| compound | symmetry | case | theory | remark | result |
|---|---|---|---|---|---|
| Y5Si3/SiGe(001) | - | - | ML-r²SCAN with HSE06 band edges | this method failed a lab check | n-type SBH 0.33 eV |
| SiB3 | Imma | Al on Si's site | ML-r²SCAN with HSE06 band edges | further charges may be stable | E(0/+) - E_VBM 0.55 eV |